Machine-learning estimates for known or invented materials (not first-principles results).

Sr3CaGa2Si2Pd8 (space group P21/m) | ML-r²SCAN | electrical resistivity times electron MFP: 22.2 ×10⁻¹⁶ Ω m²